Surrogate-model predictions for real and hypothetical materials.

With ML-r2SCAN+rVV10 shifted to the HSE06 gap, we obtain for RbAgTbBr₅ in C2/c a Δn (long-wavelength limit) of 0.04.